ML-r2SCAN+rVV10 predicts that two-layer Ru3S4 (remark: this method failed a lab check) has an ideal work of separation of 0.446 J m⁻².
ML-r²SCAN predicts that Eu6Cu9Si8Ge2 in C2/m has an elastic shear modulus of 57 GPa.
ML-r2SCAN+rVV10 gives BiO(AsO3) in Aem2 (remark: without LO-TO splitting) a highest-frequency Γ mode without LO–TO splitting of 891 cm-1.
ML-r2SCAN, quasi-harmonic to first order gives Zn3Co2Ni3Pd6 in Pnma a mean linear thermal expansion coefficient at room temperature from r2SCAN of 13.8 10⁻⁶/K.
ML-r2SCAN with HSE06 band edges predicts that a ZrPt3/InAlAs2(001) Schottky contact (remark: this method failed a lab check) has an electron barrier height of 0.62 eV.
ML-r²SCAN gives ErCu4Ga in R3m an elastic shear modulus of 54 GPa.
ML-r2SCAN+rVV10 predicts that Ta3Tl3VReS16 in Pbcm has a hole effective mass mh* of 2.32 m₀.
ML-r²SCAN gives Tc3Mo in contact with HfSiO4 (remark: a learned potential made the glass) a W_sep (unrelaxed) of 1.64 J m⁻².